Formula; Symmetry; Functional; Minimum plasma frequency [eV]
SnPd3Se4S4; P3m1; ML-r²SCAN+rVV10; 1.01
Zn3AgAu2; Cmmm; ML-DFT-r2SCAN; 8.17
Zn5Mn2Cr; I4/mmm; ML-DFT-r2SCAN; 3.72
Ti5GeRu4; P4/mmm; ML-DFT-r2SCAN; 1.98
La5Cu2HRh2; P6mm; ML-DFT-r2SCAN; 1.73
Cu2Hf3Sc; P4mm; ML-DFT-r2SCAN; 2.43
Ir5Mo2AlTa12Mg2; Immm; ML-DFT-r2SCAN; 2.16
Ba4Mg6Si2Pt; P4/mmm; ML-DFT-r2SCAN; 1.50
RuPd2Sn6In6V; P4/mmm; ML-DFT-r2SCAN; 2.71
MoLuSi; Pnma; ML-DFT-r2SCAN; 2.32
HfCrO4; Cmmm; ML-r²SCAN+U; 0.97
Ru9Sr2Y; R-3m; ML-DFT-r2SCAN; 2.78
RuGa5; Cmcm; ML-DFT-r2SCAN; 3.07
Sc4Al2Ni2Te6W; Imm2; ML-DFT-r2SCAN; 0.56
Sc2Ru5CuB2; P4/mbm; ML-DFT-r2SCAN; 2.42
Al4Ag3Sr2B; P-4m2; ML-DFT-r2SCAN; 3.15
CaAu5Ba6; P4/nmm; ML-DFT-r2SCAN; 3.18
Sc7Mn3Sb6Rh6; Immm; ML-DFT-r2SCAN; 1.19
La4Y3Ga6Fe7; P4/mmm; ML-DFT-r2SCAN; 1.45
YV3B24; Cmmm; ML-DFT-r2SCAN; 1.82
InAg2Sc; P4/mmm; ML-DFT-r2SCAN; 4.57
SnPtHo; Pnma; ML-DFT-r2SCAN; 3.29
La3Al6Ga3PdPt2; Pm; ML-DFT-r2SCAN; 2.60
PdInLa2; Amm2; ML-DFT-r2SCAN; 2.34